Estimates for ideal, clean interfaces

ML-r2SCAN+rVV10 predicts that cubic AlAs (110) covered by rhombohedral KSmS2 (10-14) has an ideal work of separation of 0.67 J/m^2.

ML-r2SCAN+rVV10 gives orthorhombic SnS (100) covered by hexagonal FeSn (0001) (remark: this method failed a lab check: work of separation) an ideal work of separation of 0.87 J/m^2.

ML-r2SCAN+rVV10 gives Be (0001) deposited on MoSi2 (101) (molybdenum disilicide type) (remark: this method has passed no lab check, and failed one on pairs that react) an ideal work of separation of 2.91 J/m^2.

ML-r2SCAN+rVV10 gives Fdd2 Y3Ge5(001) on Fm-3m SrS(100) (remark: this method failed a lab check: work of separation) an ideal work of separation of 0.69 J/m^2.

ML-r2SCAN+rVV10 gives Pm-3m TbZn(110) on R-3m RbHoS2(10-14) (remark: this method failed a lab check: work of separation) an ideal work of separation of 1.29 J/m^2.

ML-r2SCAN+rVV10 gives hexagonal NbSi2 (0001) covered by tetragonal Ta2Si (112) an ideal work of separation of 4.4 J/m^2.

ML-r2SCAN+rVV10 predicts that D03 LaMg3 (110) covered by cubic LaSn3 (110) has an ideal work of separation of 1.78 J/m^2.

ML-r2SCAN+rVV10 predicts that R-3c MgCO3(10-14) on P63mc CuI(11-20) has an ideal work of separation of 0.2 J/m^2.

ML-r2SCAN+rVV10 gives orthorhombic NbB (010) covered by MAX-phase Ti2AlN (10-10) an ideal work of separation of 2.49 J/m^2.

ML-r2SCAN+rVV10 predicts that cubic LuPd (100) covered by 1T'-MoTe2 (001) has an ideal work of separation of 1.94 J/m^2.

ML-r2SCAN+rVV10 gives tetragonal BaSrTi2O6 (100) [perovskite (110)] covered by orthorhombic CaZrO3 (001) an ideal work of separation of 2.67 J/m^2.

ML-r2SCAN+rVV10 predicts that hexagonal ZrB2 (10-11) covered by WC-type MoP (10-11) has an ideal work of separation of 3.5 J/m^2.